Compound; Space group; System; Method; Remark; Formation energy with Fermi level at valence band top (charge +2) [eV]
Ag2CdSiS4; I-42m, No. 121; sulfur vacancy, at the chemical potential limit most favorable to the defect; ML-r²SCAN+rVV10 with HSE06 band edges; further charges may be stable; 0.97